Estimates from a network trained on simulations for real and hypothetical materials:

[ML-r²SCAN] MgGaSn2 [No. 65]: ε2^inter(0.75 eV) = 78
[ML-r²SCAN] Hf4InC2P [No. 187]: negative ratio of transverse to axial strain = 0.216